Machine-learning estimates, not calculations

When the As_C-Sb_C complex in diamond (C) is calculated with ML-estimated HSE06, the defect-pair binding energy for As_C(0) + Sb_C(+1) → As_C–Sb_C(+1) is -1.84 eV.
When the 1NN complex of the Ba-on-Zr substitution with N substituting for O in monoclinic ZrO2 is calculated with ML-predicted HSE06, the neutral complex dissociation energy is 2.57 eV.